| compound | symmetry | case | theory | remark | result |
|---|---|---|---|---|---|
| In3GaAs4 | P-43m | Mg on Ga's site, in the growth that favours it most | ML-r2SCAN+rVV10 with HSE06 band edges | further charges may be stable | energy of defect formation with the Fermi level at the gap centre 0.4 eV |
| LiLuTe2 | P-3m1 | Li vacancy, in the growth that favours it most | ML-r2SCAN with HSE06 band edges | further charges may be stable | energy of defect formation with the Fermi level at the gap centre -0.1 eV |
| Ca7ZnTe8 | F-43m | lithium incorporated on the zinc sublattice, in the growth that favours it most | ML-r2SCAN+rVV10 with HSE06 band edges | further charges may be stable | energy of defect formation with the Fermi level at the gap centre 0.2 eV |
| Sr2Al6O11 | Pnnm | erbium incorporated on the strontium sublattice, in the growth that favours it most | ML-r2SCAN with HSE06 band edges | further charges may be stable | energy of defect formation with the Fermi level at the gap centre 0.2 eV |
| MgHg3Te4 | P-43m | Zn on Mg's site, in the growth that favours it most | ML-r2SCAN+rVV10 with HSE06 band edges | further charges may be stable | energy of defect formation with the Fermi level at the gap centre 0.0 eV |
| Hg2SnSe4 | I-4 | interstitial H | an ML model of the study of a defect (r2SCAN+rVV10, against HSE06's band edges) | further charges may be stable | defect formation energy at mid-gap under the most favorable growth conditions 0.7 eV |
| CuGeSbS | R3m | F on S's site, in the growth that favours it most | ML-r2SCAN with HSE06 band edges | further charges may be stable | energy of defect formation with the Fermi level at the gap centre 1.2 eV |
| MgGeN2 | I-42d | interstitial H, in the growth that favours it most | ML-r2SCAN with HSE06 band edges | further charges may be stable | energy of defect formation with the Fermi level at the gap centre 1.3 eV |
| Sr2YTaO6 | P21/c | Co on Ta's site, in the growth that favours it most | ML-r2SCAN with HSE06 band edges | further charges may be stable | energy of defect formation with the Fermi level at the gap centre 0.4 eV |
| Li2Ta4Fe7AsO24 | P-1 | Li on Ta's site | an ML model of the study of a defect (r2SCAN, against HSE06's band edges) | further charges may be stable | defect formation energy at mid-gap under the most favorable growth conditions 3.5 eV |
| ordered Ca2HgTe1.8Se1.2 | P-1 | calcium self-interstitial, in the growth that favours it most | ML-r2SCAN+rVV10 with HSE06 band edges | further charges may be stable | energy of defect formation with the Fermi level at the gap centre 2.1 eV |
| BiSiTe3 | R-3 | N on Te's site, in the growth that favours it most | ML-r2SCAN+rVV10 with HSE06 band edges | further charges may be stable | energy of defect formation with the Fermi level at the gap centre 3.2 eV |